Surrogate-model predictions

| formula | functional | remark | work of separation [J/m²] |
|---|---|---|---|
| film of Ni2In3(10-10) on MgS(100) | ML-predicted r2SCAN+rVV10 | this method failed a lab check: work of separation | 0.63 |
| film of TmIn3(110) on ZrS3(001) | ML-predicted r2SCAN+rVV10 | this method failed a lab check: work of separation | 1.43 |
| P63/mmc Tm(0001) on Fm-3m Ir(110) | ML-predicted r2SCAN+rVV10 | - | 5.46 |
| corundum-structured Al2O3(01−12) with a CuAu(101) overlayer | ML-predicted r2SCAN+rVV10 | this method failed a lab check: a work of adhesion's change between two substrates | 0.93 |
| film of MoB(001) on Nb4N5(001) | ML-predicted r2SCAN+rVV10 | - | 3.65 |
| film of RbLaO2(10-14) on KPrS2(10-14) | ML-predicted r2SCAN+rVV10 | - | 0.58 |
| R-3m NaInS2(10-14) on Fddd Sc2Se3(001) | ML-predicted r2SCAN+rVV10 | - | 0.55 |
| Ta2O5(100) with an Au(111) overlayer | ML-predicted r2SCAN+rVV10 | this method failed a lab check: a work of adhesion's change between two substrates | 0.59 |
| Al2SiO5(001) with an Al(111) overlayer | ML-predicted r2SCAN+rVV10 | this method failed a lab check: a work of adhesion's change between two substrates | 0.83 |
| P21/m ZrTe3(10-1) on I4/mmm Gd2BiO2(001) | ML-predicted r2SCAN+rVV10 | - | 2.36 |
| film of TiN(100) on Nb4N5(100) | ML-predicted r2SCAN+rVV10 | - | 1.71 |
| I4/mmm Hf3Te2(001) on Pm-3m BaMoO3(100) | ML-predicted r2SCAN+rVV10 | - | 0.75 |
| P21/m Nb2Se3(10-1) on P4mm BaTiO3(110) | ML-predicted r2SCAN+rVV10 | this method failed a lab check: work of separation | 0.7 |
| film of TaRuSb(110) on Ca4P2O(001) | ML-predicted r2SCAN+rVV10 | - | 1.35 |
| film of Ag(100) on WS2(0001) | ML-predicted r2SCAN+rVV10 | this method failed a lab check: work of separation | 0.76 |
| film of Ta2C(01-11) on YScO3(100) | ML-predicted r2SCAN+rVV10 | this method failed a lab check: work of separation | 1.96 |